Machine-learning estimates (not simulated directly):

ML-DFT (r2SCAN) predicts that Ca3TaGe (calcium tantalum germanide) in C2/m, monoclinic has a ħω_p (max) of 2.75 eV.
ML-DFT (r2SCAN) predicts that intermetallic Pt6Ag in P4/mmm, tetragonal has a ħω_p (max) of 6.36 eV.
ML-r2SCAN+rVV10 gives Y3Ga3Cl2 in C2/m a ħω_p (max) of 2.47 eV.
ML-DFT (r2SCAN) gives intermetallic V12TaGa3 in Pmmm, orthorhombic a ħω_p (max) of 2.16 eV.
ML-DFT (r2SCAN) gives intermetallic WNi4Ru in Cmmm, orthorhombic a ħω_p (max) of 4.67 eV.
ML-DFT (r2SCAN) gives intermetallic Hf3Tc2Ni in P4/mmm, tetragonal a ħω_p (max) of 4.54 eV.
ML-DFT (r2SCAN) gives YBe3Ni in P21/m a ħω_p (max) of 4.26 eV.
ML-DFT (r2SCAN) gives Zr2Fe3Si (zirconium iron silicide) in P63/mmc, hexagonal a ħω_p (max) of 3.23 eV.
ML-DFT (r2SCAN) gives MgGa12AgAu12 in R-3m a ħω_p (max) of 6.79 eV.
ML-DFT (r2SCAN) gives Nb7C2 in P21 a ħω_p (max) of 2.10 eV.
ML-DFT (r2SCAN) predicts that Ti3Ag2Zn3 in P-62m has a ħω_p (max) of 3.98 eV.
ML-DFT (r2SCAN) gives SrNiGaCu in R3m a ħω_p (max) of 6.57 eV.
ML-DFT (r2SCAN) gives Sc3CIn in Cmcm a ħω_p (max) of 3.04 eV.
ML-DFT (r2SCAN) gives CaGaInN (calcium gallium indium nitride) in P4/nmm, tetragonal a ħω_p (max) of 6.24 eV.
ML-DFT (r2SCAN) predicts that Hf2Rh5Pt in Pbam has a ħω_p (max) of 5.37 eV.
ML-DFT (r2SCAN) gives intermetallic Y3Cu2Sn3 in C2/m, monoclinic a ħω_p (max) of 3.29 eV.
ML-DFT (r2SCAN) predicts that Na8Rh5C12 in P4mm has a ħω_p (max) of 2.48 eV.
ML-DFT (r2SCAN) gives Zr4RhPt in Cmmm a ħω_p (max) of 4.81 eV.
ML-DFT (r2SCAN) gives intermetallic YPd14Sn in P4/mmm, tetragonal a ħω_p (max) of 3.78 eV.
ML-DFT (r2SCAN) gives Y8PGe2 in C2/m, monoclinic a ħω_p (max) of 1.86 eV.
ML-DFT (r2SCAN) gives intermetallic BaNiGa in P21/c, monoclinic a ħω_p (max) of 2.52 eV.
ML-DFT (r2SCAN) gives intermetallic Ba2Au7Ga in P-4m2, tetragonal a ħω_p (max) of 4.48 eV.
ML-DFT (r2SCAN) predicts that Ti2NbF6 in P6/mmm has a ħω_p (max) of 2.40 eV.
ML-DFT (r2SCAN) predicts that Sr3RhIn3Ge2 in P-62m has a ħω_p (max) of 3.36 eV.